formula  space group  theory  result
ZnBeSeS  R3m  ML-r2SCAN and r2SCAN+rVV10  clamped-ion dielectric permittivity ε(∞) 5.61
As4Ir4S9O9  P-1  ML-hybrid DFT (HSE06)  clamped-ion dielectric permittivity ε(∞) 5.49
Hg3CdAl8Te8S8  R-3c  ML-DFT (r2SCAN)  r2SCAN high-frequency relative permittivity 6.33
TaZn2Y2N5  Cm  ML-DFT (r2SCAN)  clamped-ion dielectric permittivity ε(∞) 7.21
Zr2O9P2  P21/c  ML-hybrid DFT (HSE06)  clamped-ion dielectric permittivity ε(∞) 3.05
Fe2S3  Ia-3  ML-r2SCANh  clamped-ion dielectric permittivity ε(∞) 13.4
Mg2SrO3  P-3m1  ML-DFT (r2SCAN)  r2SCAN high-frequency relative permittivity 3.39
ordered Sc0.5Al0.5N  Pmc21  ML-hybrid DFT (HSE06)  clamped-ion dielectric permittivity ε(∞) 5.07
CdCs6SeS4  P63mc  ML-DFT (r2SCAN)  clamped-ion dielectric permittivity ε(∞) 3.68
MnScGaS4  Imma  ML-hybrid DFT (HSE06)  clamped-ion dielectric permittivity ε(∞) 6.53
Fe(SeO3)F  P21/c  ML-r2SCAN+U and HSE06  clamped-ion dielectric permittivity ε(∞) 3.76
Ba7Pb(BO3)6  R-3  ML-DFT (r2SCAN)  clamped-ion dielectric permittivity ε(∞) 3.34
Cs2U3Ti5Ge3O26  P-4  ML-DFT (r2SCAN)  clamped-ion dielectric permittivity ε(∞) 3.85
BaSi3SCl  P4/nmm  ML-DFT (r2SCAN)  r2SCAN high-frequency relative permittivity 7.77
TcY11F36  P1  ML-hybrid DFT (HSE06)  clamped-ion dielectric permittivity ε(∞) 2.47
CoVMnLaBaO8  Cm  ML-hybrid DFT (HSE06)  clamped-ion dielectric permittivity ε(∞) 5.74